Surrogate-model predictions

Calculations on one Ti atom in place of a host Si atom as a nearest neighbour of substitutional Zr on the Si site in β-Si3N4 with ML-predicted HSE06 (remark: shallow levels aren't counted) yield a CBM-referenced depth of ε(-2/-3) of 0.26 eV. With ML-HSE06, we obtain for vanadium at an interstitial site adjacent to a substitutional Pd impurity in Si-I (remark: shallow levels aren't counted) a charge-state transition level (2+/1+) under the CBM of 1.1 eV. Calculations on the Mo_Ga substitutional defect with substitutional Na on the Ga site as its nearest neighbour in beta-Ga2O3 [C2/m] with ML-estimated HSE06 (remark: shallow levels aren't counted) yield a transition level below conduction band (+2/+1) of 3.47 eV. Calculations on Mo on W's site next to Na on W's site in 2H-WSe2 [P63/mmc] with ML-estimated HSE06 (remark: shallow levels aren't counted) yield a depth of the -3/-4 level below the CBM of 0.07 eV. Calculations on interstitial C beside Ge substituting for Al in sapphire (Al2O3) with ML-estimated HSE06 (remark: shallow levels aren't counted) yield a depth of the +1/0 level below the CBM of 3.66 eV. With surrogate HSE06, we obtain for a complex of P at a site normally held by O and Ca occupying one Zn site at nearest-neighbour separation in B4 ZnO (remark: shallow levels aren't counted) a +3/+1 level below the conduction band minimum of 1.96 eV. Calculations on the Ga_Si-H_i complex in α-quartz SiO2 with surrogate HSE06 (remark: shallow levels aren't counted) yield a transition level below conduction band (0/-2) of 1.34 eV. Calculations on interstitial Zr with Cr at an interstitial site as its nearest neighbour in Hf0.5Zr0.5O2 in hafnia's polar orthorhombic form, with Hf and Zr in alternate (001) planes with ML-estimated HSE06 (remark: shallow levels aren't counted) yield a +2/+1 transition level relative to the CBM (downward) of 1.31 eV. Calculations on a Sr atom occupying a Zr site paired with Te in place of one O atom in monoclinic ZrO2 [P21/c] with ML-estimated HSE06 (remark: shallow levels aren't counted) yield a transition level below conduction band (+4/+2) of 3.99 eV. Calculations on Al on the Ge sublattice immediately neighbouring one Mn atom in place of a host Ge atom in α-quartz GeO2 [P3121] with ML-predicted HSE06 (remark: shallow levels aren't counted) yield a depth of the -1/-2 level below the CBM of 0.68 eV. With ML-HSE06, we obtain for a nearest-neighbor pair of W substituting for Hf and a La_Hf substitution in polar orthorhombic HfO2 (remark: shallow levels aren't counted) a +1/0 level below the conduction band minimum of 2.88 eV. Calculations on the 1NN complex of Ga on the Al sublattice with the Cl_N substitutional defect in wurtzite AlN with ML-estimated HSE06 (remark: shallow levels aren't counted) yield a distance of the +2/0 level below the conduction band of 1.09 eV. With ML-estimated HSE06, we obtain for a V_O vacancy next to a C_i interstitial in bixbyite Y2O3 (remark: shallow levels aren't counted) a transition level below conduction band (0/-1) of 1.45 eV. With estimated HSE06, we obtain for interstitial Cl next to interstitial Co in 3C-GaP (remark: shallow levels aren't counted) a depth of the 0/-1 level below the CBM of 0.06 eV. Calculations on a Cu_i interstitial beside a Ga_O substitution in hexagonal La2O3 with ML-HSE06 (remark: shallow levels aren't counted) yield a E_C − ε(0/-1) of 1.32 eV.